Surrogate-model predictions

formula  theory  remark  work of separation [J/m²]
Lu$_2$Ti$_2$O$_7$(110)/tetragonal BaTiO$_3$(100) stack  ML-estimated r2SCAN+rVV10  -  1.18
Pm-3m ZrRh3(100) on Pm-3m ThTe(110)  ML-estimated r2SCAN+rVV10  -  3.83
Pm-3m ScAl3(111) on I4/mmm Ba2SnO4(001)  ML-estimated r2SCAN+rVV10  this method failed a lab check: work of separation  0.86
Fm-3m Rh(110) on R-3m BaNiF6(10-10)  ML-estimated r2SCAN+rVV10  this method failed a lab check: work of separation  1.37
LaN(100)/Ba$_2$CaWO$_6$(110) stack  ML-estimated r2SCAN+rVV10  -  1.31
Ag(100)/SnWO$_4$(010) stack  ML-estimated r2SCAN+rVV10  this method failed a lab check: work of separation  0.68
ZnSe(110)/GdScO$_3$(001) stack  ML-estimated r2SCAN+rVV10  -  1.31
BaNb$_7$O$_9$(001)/LaOF(001) stack  ML-estimated r2SCAN+rVV10  this method failed a lab check: work of separation  1.46
Pm-3m YPt3(100) on P4/mmm TaRu(101)  ML-estimated r2SCAN+rVV10  -  4.94
AgGaS$_2$(101)/cubic GeTe(100) stack  ML-estimated r2SCAN+rVV10  -  0.51
tetragonal HfO$_2$(001)/NiCl$_2$(0001) stack  ML-estimated r2SCAN+rVV10  -  0.23
ZnGeP$_2$(110)/Sc$_2$S$_3$(001) stack  ML-estimated r2SCAN+rVV10  -  1.18